At the ML-r²SCAN+rVV10 level, the Ga(010)/Bi2Se3 monolayer junction shows an unrelaxed separation energy per unit area of 1.00 J/m2.
According to ML-r²SCAN+rVV10, amorphous In20Ag11Se69 (remark: a learned potential made the glass) has a mass density (ρ) of 5.52 g cm⁻³.
According to ML-r²SCAN+rVV10, amorphous 57TiO2–36SiO2–7GeO2 (mol%) (remark: a learned potential made the glass) has a Young's modulus E of 80 GPa.
According to ML-r²SCAN, B3 Ni1 Ti2 (P63cm) has an estimated energy gap of 0.00 eV.
At the ML-r²SCAN level, Ru2GaAl (P4mm) shows a formation energy from the elements of -0.45 eV per atom.
According to ML-HSE, a Li-for-Mg substitution (Li_Mg) in BaMgF4 (barium magnesium tetrafluoride) (Cmc21) (remark: further charges may be stable) has an acceptor level (0/-) above Ev of 1.29 eV.
At the ML-r²SCAN+U level, Ag1 Al2 O9 V1 Zn3 (I-4) shows a formation energy from the elements of -2.22 eV per atom.
At the ML-r²SCAN level, a Pt3Y/a-ZrO2 stack, with 2 interfacial O atoms per nm² (remark: a learned potential made the glass; this method failed a lab check) shows an effective work function of 4.62 eV.
According to ML-r²SCAN, Ba2 O7 Sr1 Zr2 (I4/mmm) has a shear elastic modulus of 70 GPa.
According to ML-r²SCAN, amorphous 38.9Ta2O5–51.4SiO2–9.7MgO (mol%) (remark: a learned potential made the glass) has a zero-frequency dielectric constant of 10.7.
At the ML model of a dielectric-dependent hybrid+SOC level, a LaIn0.75Sc0.25O3/Sr0.5Ba0.5TiO3 heterostructure grown on LaScO3(001) (remark: this method failed a lab check) shows a valence band discontinuity ΔEv (positive if higher in LaSc0.25In0.75O3) of -0.29 eV.
According to ML-r²SCAN with HSE06 band edges, a Te-for-Bi substitution (Te_Bi) in Bi1 Ni1 Sc1 (F-43m) (remark: further charges may be stable) has a donor level (+/0) above Ev of 0.23 eV.
According to ML-r²SCAN, Ag6 Mg1 Ni3 O12 Sb2 (P-1) has an average electron effective mass of 0.43 m_0.
According to ML-r²SCAN, PtSn4 on H-terminated diamond(111) has a γ_int of -0.42 J/m2.
At the ML-r²SCAN level, the (31-3) Au4 Ba7 P1 surface (Cm) shows a vacuum work function of 2.36 eV.
At the ML-r²SCAN+rVV10 level, Li1 Pd1 S4 (C2/m) shows an estimated energy gap of 0.00 eV.